Predictions of a model fitted to DFT for known or invented materials (not first-principles results).

Q: What does ML-r2SCAN+U give for NiCd2O4 (space group I41/amd) (T = 300 K)?
A: The phonon thermal conductivity κ_ph in grains of size 100 nm is 3.7 W m-1 K-1.

Q: What does ML-r2SCAN meta-GGA give for SrZn2NiF8 (space group P-1)?
A: The average acoustic velocity is 2.7 km/s.

Q: What does ML-r2SCAN meta-GGA give for Zr3Sr2 (space group C2/m)?
A: The unscreened free-carrier plasma energy ħω_p is 2.2 eV.

Task: estimate the ML-r2SCAN+rVV10 and HSE06 result for K2MnTe2 (space group Ibam).
Answer: vibrational part of the static dielectric constant 2.7

Task: estimate the ML-r2SCAN+rVV10 result for ordered Hg0.5Cd0.5Te (space group F-43m).
Answer: cohesive energy (E_coh) 2.1 eV/atom

Q: What does ML-r2SCAN+rVV10 give for Mg3HgSe4 (space group P-43m)?
A: The vibrational free energy at 1000 K is -424 meV per atom.

Task: estimate the ML-r2SCAN+rVV10 result for Ba9Y7Ga2Te5 (space group Imm2).
Answer: volume-specific absorption cross-section σ_abs/V of a small sphere in H₂O (400–700 nm) 21 μm²/μm³

Task: estimate the ML-r2SCAN meta-GGA result for Ta6Ti12Fe15Mo4Au3 (space group P63/mmc).
Answer: absorptive part of the interband relative permittivity at 0.75 eV 68